Values estimated by a neural network (not calculations):

According to ML-r2SCAN+rVV10, Ce₂ZnSb₄ (P4̄m2) has a K0 of 61 GPa. According to ML-r2SCAN meta-GGA, Na₅YMgMnGe₅ (P4/mmm) has a K0 of 38.0 GPa. At the ML-r2SCAN meta-GGA level, MnHf2O6 (P42/mmc) shows a K0 of 237 GPa. According to ML-r2SCAN meta-GGA, Sr₃TiGaRhO₈ (P3) has a K0 of 149 GPa. According to ML-r2SCAN meta-GGA, Ba2Ni2Sn (P4/mbm) has a K0 of 40.3 GPa. At the ML-r2SCAN meta-GGA level, CoCuNi7H2 (Immm) shows a K0 of 209 GPa. According to ML-r2SCAN+rVV10, CsKRbLaBr₆ (P2/m) has a K0 of 13.2 GPa. At the ML-r2SCAN meta-GGA level, ScGeSb (P4/nmm) shows a K0 of 77 GPa. According to ML-r2SCAN+rVV10, NbZn₃ (Pm3̄m) has a K0 of 143 GPa. According to ML-r2SCAN meta-GGA, Zr3Ga4Si2 (C2/m) has a K0 of 122 GPa. According to ML-r2SCAN meta-GGA, ordered Hf₀.₅Zr₀.₅Si (Pmc2₁) has a K0 of 154 GPa. At the ML-r2SCAN meta-GGA level, Y₆MgInGa (P6̄2m) shows a K0 of 51.1 GPa.